Estimates, from a fitted model

Columns: ML-estimated compression modulus [GPa]; ML-estimated formation enthalpy [eV atom⁻¹]
Cs6SeO6, 24 -1.58
ZnGeO3, 200 -1.94
tetragonal Sn3W5 (I4/mcm), 200 0.18
trigonal Ge0.9Si0.1Se2 (P-3m1), 21 -0.35
Sc3P2, 100 -1.44
Sr0.61Ca0.39, 14 -0.04
Ga0.02In0.98Sb, 47 -0.15
SrAlGaO4, 90 -3.04
NbMn2Ni, 150 -0.19
KBaLi4As3O11, 51 -2.18
Ba0.95Ca0.05, 10 -0.03
Ca2Mn3Bi2O2, 57 -1.32
Si4N, 90 -0.16
BaZnSe2, 44 -1.59
orthorhombic LaMn0.27Ga0.73O3 (Pnma), 160 -3.03
Ca3Sm2Te6, 35 -1.72
Mn2.43Fe0.47Mg0.12In1.9008Sc0.0792Si3O12, 160 -2.54
Mo3Sb5.08Te1.92, 110 -0.19
Ca2FeWO6, 150 -2.65
Be0.9Al0.1, 110 -0.05
CaNiPF, 90 -2.07
KY3CoBr12, 16 -1.87
Sb3Ru, 100 -0.23
hexagonal Al(BrO3)3 (P63), 27 -0.52